Surrogate-model predictions

Within ML-estimated HSE06 hybrid DFT, the ($\mathrm{Bi_{C}}$ + $\mathrm{Co_{i}}$) complex in cubic diamond (carbon) is found to have a binding energy for E$_F$ at the CBM (> 0 is attractive) of 1.29 eV.
Sc on Mg's site next to interstitial Cu in MgO (Fm-3m) was studied in surrogate HSE06 hybrid DFT, where its binding energy for E$_F$ at midgap (> 0 is attractive) equals -0.32 eV.
The ($\mathrm{Nb_{Ga}}$ + $\mathrm{O_{i}}$) complex in gallium(III) arsenide (GaAs) was studied in surrogate HSE06 hybrid DFT, where its binding energy for $\mathrm{Nb_{Ga}}^{•}$ + $\mathrm{O_{i}}^{×}$ → ($\mathrm{Nb_{Ga}}$–$\mathrm{O_{i}}$)$^{•}$ (> 0 is attractive) equals 0.28 eV.
Within estimated HSE06 hybrid DFT, the ($\mathrm{K_{i}}$ + $\mathrm{O_{i}}$) complex in α-quartz silicon dioxide is found to have a binding energy for $\mathrm{K_{i}}^{•}$ + $\mathrm{O_{i}}$′ → ($\mathrm{K_{i}}$–$\mathrm{O_{i}}$)$^{×}$ (> 0 is attractive) of 1.7 eV.
The ($\mathrm{Cl_{O}}$ + $\mathrm{Li_{i}}$) complex in α-stannous oxide was studied in ML-predicted HSE06 hybrid DFT, where its binding energy for $\mathrm{Cl_{O}}^{•}$ + $\mathrm{Li_{i}}^{•}$ → ($\mathrm{Cl_{O}}$–$\mathrm{Li_{i}}$)$^{••}$ (> 0 is attractive) equals -0.16 eV.
The ($\mathrm{Al_{Ga}}$ + $\mathrm{As_{Ga}}$) complex in β-gallium(III) oxide (C2/m, no. 12) was studied in surrogate HSE06 hybrid DFT, where its binding energy for $\mathrm{Al_{Ga}}^{×}$ + $\mathrm{As_{Ga}}^{••}$ → ($\mathrm{Al_{Ga}}$–$\mathrm{As_{Ga}}$)$^{••}$ (> 0 is attractive) equals 0.01 eV.
The ($\mathrm{Hf_{In}}$ + $\mathrm{S_{O}}$) complex in bixbyite indium(III) oxide was studied in estimated HSE06 hybrid DFT, where its binding energy for Fermi level at the host's own trapped hole's level (> 0 is attractive) equals -1.72 eV.
The ($\mathrm{Mo_{Hf}}$ + $\mathrm{V_{Hf}}$) complex in o-hafnia (Pca2$_1$, no. 29) was studied in surrogate HSE06 hybrid DFT, where its binding energy for $\mathrm{Mo_{Hf}}^{••}$ + $\mathrm{V_{Hf}}$′ → ($\mathrm{Mo_{Hf}}$–$\mathrm{V_{Hf}}$)$^{•}$ (> 0 is attractive) equals 0.78 eV.
A pair made of a monovacancy and an interstitial vanadium atom in silicon (Si) was studied in ML-HSE06 hybrid DFT, where its binding energy for neutral defects (> 0 is attractive) equals 3.05 eV.
Within ML-estimated HSE06 hybrid DFT, Ga on Al's site next to interstitial Mn in θ-Al2O3 (C2/m) is found to have a binding energy for E$_F$ at the CBM (> 0 is attractive) of 0.38 eV.
The ($\mathrm{Ag_{Zn}}$ + $\mathrm{Ti_{Zn}}$) complex in cubic zinc sulphide was studied in estimated HSE06 hybrid DFT, where its binding energy for $\mathrm{Ag_{Zn}}$′ + $\mathrm{Ti_{Zn}}^{×}$ → ($\mathrm{Ag_{Zn}}$–$\mathrm{Ti_{Zn}}$)′ (> 0 is attractive) equals 0.11 eV.
Within surrogate HSE06 hybrid DFT, the ($\mathrm{V_{N}}$ + $\mathrm{Fe_{i}}$) complex in aluminum nitride (AlN) is found to have a binding energy for $\mathrm{V_{N}}^{•}$ + $\mathrm{Fe_{i}}^{••}$ → ($\mathrm{V_{N}}$–$\mathrm{Fe_{i}}$)$^{•••}$ (> 0 is attractive) of -0.29 eV.
Within ML-HSE06 hybrid DFT, the ($\mathrm{Li_{La}}$ + $\mathrm{Si_{Al}}$) complex in rhombohedral LAO is found to have a binding energy for E$_F$ at midgap (> 0 is attractive) of 0.4 eV.
The ($\mathrm{Bi_{C}}$ + $\mathrm{Cu_{i}}$) complex in 4H-silicon carbide was studied in surrogate HSE06 hybrid DFT, where its binding energy for $\mathrm{Bi_{C}}^{•}$ + $\mathrm{Cu_{i}}^{•}$ → ($\mathrm{Bi_{C}}$–$\mathrm{Cu_{i}}$)$^{••}$ (> 0 is attractive) equals -0.13 eV.
The ($\mathrm{C_{La}}$ + $\mathrm{Si_{O}}$) complex in hexagonal lanthana was studied in ML-predicted HSE06 hybrid DFT, where its binding energy for $\mathrm{C_{La}}^{•}$ + $\mathrm{Si_{O}}^{••••••}$ → ($\mathrm{C_{La}}$–$\mathrm{Si_{O}}$)$^{•••••••}$ (> 0 is attractive) equals 1.94 eV.
Within estimated HSE06 hybrid DFT, Sr on Zr's site next to interstitial C in HfZrO4 (Pc) (an ordered alloy) is found to have a binding energy for $\mathrm{Sr_{Zr}}$′′ + $\mathrm{C_{i}}^{••••}$ → ($\mathrm{Sr_{Zr}}$–$\mathrm{C_{i}}$)$^{••}$ (> 0 is attractive) of 1.89 eV.